{"compound": "melt-quenched amorphous Fe₅₃B₄₀Ni₇", "method": "ML-DFT (r2SCAN)", "remark": "a learned potential made the glass; the modulus is about 15% above a fully relaxed glass's", "E [GPa]": 221}
{"compound": "D03 LaMg₃(110) on a chalcopyrite AgGaTe₂(103) substrate", "method": "ML-r²SCAN+rVV10 with HSE06 band edges", "remark": "this method failed a lab check", "ΦBn [eV]": 0.3}
{"compound": "rhombohedral CdCl₂(0001) on a cubic GaAs(110) substrate, fit 2", "method": "ML-r²SCAN+rVV10", "remark": "this method failed a lab check", "W_sep [J/m^2]": 0.2}
{"compound": "ω-Ti", "system": "isolated Au solute atom", "method": "ML-DFT (r2SCAN)", "heat of solution with respect to the pure elemental solute [eV]": -0.9}